Rough figures, taken from calculations and perturbed at random.

We consider In solute in Ni at 550 K, for which the approximate DFT-r2SCAN minimum segregation energy is -1.4 eV.
If you need the highest transition-state energy among solute hops for cadmium-vacancy-assisted migration of cadmium-site calcium in zinc blende CdTe (doubly negative), approximate DFT-r2SCAN gives about 0.25 eV.
Result for a rhombohedral SrSn2As2(0001)/orthorhombic Cu3Sn(021) stack, approximate r2SCAN+rVV10 level, separation work: about 1.24 J/m^2.
The table lists the approximate DFT-r2SCAN W_sep (unrelaxed) for amorphous HfO2 with a crystalline Re3W metal gate, with 4.5 interfacial O atoms per nm² (remark: a learned potential made the glass) as 2.24 J/m^2.
The E(solute at interface) − E(solute in bulk In0.5Ga0.5As) obtained with approximate DFT-r2SCAN for interfacial Sb occupying As or P lattice sites in the In0.5Ga0.5As/InP(001) heterostructure (at a coverage of 1.43 × 10¹⁴ atoms cm⁻²) is about 0.07 eV.
The value we adopt for the approximate DFT-r2SCAN Eb for Pt_Si^• + Sn_Si^× -> (Pt_Si–Sn_Si)^• (> 0 is attractive) of platinum at a substitutional site neighboring tin at a substitutional site (PtSi–SnSi) in Si-I is about 0.01 eV.
When Hf on Ga's site next to Hf on Ga's site in β-Ga2O3 (C2/m) is treated with approximate DFT-HSE06, the Eb for neutral pair from neutral constituents (> 0 is attractive) is -0.31 eV.
Note that the approximate DFT-HSE06 Eb for Fermi energy at the valence band edge (> 0 is attractive) for a boron atom occupying a silicon lattice site neighboring a boron atom occupying a silicon lattice site (BSi–BSi) in 4H-SiC (P63mc, #186) is about 0.44 eV.
What does approximate DFT-r2SCAN give for the lowest calculated energy vs. the NN pair (charge -1, separation 4.54 Å) of a calcium atom occupying a gallium lattice site neighboring a phosphorus atom occupying a nitrogen lattice site (CaGa–PN) in wurtzite GaN (remark: Ca_Ga–P_N can rearrange into a lower defect)? about -0.51 eV.
Note that the approximate PBE0 transition level ε(-/0) measured from the VBM for the tin vacancy (VSn) in rutile SnO2 (remark: v_Sn(0) can rearrange into a lower defect; the host may rearrange around v_Sn(0); the host may rearrange around v_Sn(-1); v_Sn can rearrange into a lower defect) is 2.05 eV.
Evaluating the minimum segregation energy for Te solute in Ir at 450 K with approximate DFT-r2SCAN gives about -1.67 eV.
The approximate r2SCAN with HSE06 band edges φBp for an AuSn/6H-SiC(000-1) Schottky contact (remark: this method failed its lab check) is about 1.14 eV.
Note that the approximate DFT-r2SCAN Gibbs energy of GB segregation for In in Pd at 550 K is about -0.09 eV.
According to approximate DFT-HSE06, the Eb for neutral pair from neutral constituents (> 0 is attractive) for tellurium at a substitutional site neighboring fluorine at an interstitial site (Te_Si–F_i) in Si-I equals 1.91 eV.
At the approximate DFT-HSE06 level, the migration energy barrier along the [0 0 1] direction for migration of the tungsten interstitial in α-quartz GeO2 (doubly positive) (remark: r2SCAN's barrier changed by +0.51 eV from the smaller supercell to the larger, so it may not be converged in the cell's size; In r2SCAN a form with the displaced host atom further from the guest, or the host further rearranged, lies up to 0.1 eV below the lowest compact form) is about 1.54 eV.
System: selenium at a substitutional site neighboring chlorine at an interstitial site (Se_Si–Cl_i) in diamond cubic Si (Fd-3m, #227); functional: approximate DFT-HSE06; Eb for Se_Si^× + Cl_i^• -> (Se_Si–Cl_i)^• (> 0 is attractive): about 1.65 eV.
What does approximate DFT-HSE06 give for the Eb for Fermi energy at the conduction band edge (> 0 is attractive) of an yttrium atom occupying a calcium lattice site neighboring the fluorine self-interstitial (Y_Ca–F_i) in fluorite CaF2 (remark: the host may rearrange around Y_Ca–F_i(-2); the host may rearrange around Y_Ca(-1))? 0.1 eV.
At the approximate DFT-HSE06 level, the transition level ε(0/+) measured from the VBM for C on B's site next to Mg on B's site in h-BN (P63/mmc) is 1.2 eV.
